an ML model of a dielectric-dependent hybrid+SOC gives a β-Ga2O3/β-Al0.75In0.5Ga0.75O3 heterostructure on β-Al0.75In0.25GaO3(−201) (remark: this method failed a lab check) a CBO (β-Al0.75In0.5Ga0.75O3 relative to β-Ga2O3) of 0.24 eV.
an ML model of a dielectric-dependent hybrid+SOC gives β-Al1.25In0.25Ga0.5O3/β-Al0.75In0.5Ga0.75O3 on β-Al1.25In0.5Ga0.25O3(−201) (remark: this method failed a lab check) a CBO (β-Al0.75In0.5Ga0.75O3 relative to β-Al1.25In0.25Ga0.5O3) of -0.49 eV.